Estimated by a model fitted to DFT

ML-estimated HSE06 run on Si-I, Li on Si's site next to interstitial F (remark: shallow levels aren't counted) finished: location of ε(+1/0) above the valence band edge = 0.19 eV
ML-predicted HSE06 run on polar orthorhombic HfO2, Cd in place of one Hf atom next to Si replacing an O atom (remark: shallow levels aren't counted) finished: ε(+4/+2) referenced to the valence band edge = 2.61 eV
ML-estimated HSE06 run on bixbyite In2O3 (Ia-3), Ca on In's site next to interstitial Cr (remark: shallow levels aren't counted) finished: transition level for +2/+1 relative to the VBM = 1.81 eV
ML-HSE06 run on rutile TiO2, Ga atom occupying an O site next to an extra, interstitial Li atom (remark: shallow levels aren't counted) finished: ε(+1/0) above the valence band maximum = 2.45 eV
estimated HSE06 run on C (Fd-3m), N_C substitutional defect adjacent to a single Ni interstitial (remark: shallow levels aren't counted) finished: energy of the 0/-1 transition above the valence band top = 4.32 eV
ML-estimated HSE06 run on beta-Si3N4 (P63/m), Zr on the Si sublattice as a nearest neighbour of P on the Si sublattice (remark: shallow levels aren't counted) finished: transition level above valence band (+1/-1) = 3.65 eV
ML-HSE06 run on 4H-SiC, Pd at a site normally held by C adjacent to one Ga atom in place of a host C atom (remark: shallow levels aren't counted) finished: +1/0 ionization level above the VBM = 1.29 eV
ML-HSE06 run on wurtzite GaN, extra C atom between lattice sites immediately neighbouring a single Ta atom replacing Ga (remark: shallow levels aren't counted) finished: ε(+3/+2) − E_V = 0.43 eV
estimated HSE06 run on monoclinic Ga2O3, first-neighbour pair formed by an interstitial Fe atom and Cl at a site normally held by O (remark: shallow levels aren't counted) finished: thermodynamic charge transition level (+2/+1) from the valence band = 3.25 eV
ML-predicted HSE06 run on theta-Al2O3, V_Al-C_i complex (remark: shallow levels aren't counted) finished: location of ε(-2/-3) above the valence band edge = 5.57 eV
surrogate HSE06 run on MgO (Fm-3m), V_O defect immediately neighbouring the Cu interstitial (remark: shallow levels aren't counted) finished: +4/+3 thermodynamic level (from VBM) = 1.33 eV